Estimated by a model fitted to DFT

At the ML-predicted r2SCAN level, mobile interstitial Re with charge +4 in ZrO2 in P42/nmc (tetragonal) shows a migration enthalpy of 2.49 eV. At the ML-predicted HSE06 level, the interstitial W atom with charge +6 in GeO2 (α-quartz) shows a migration enthalpy of 1.67 eV.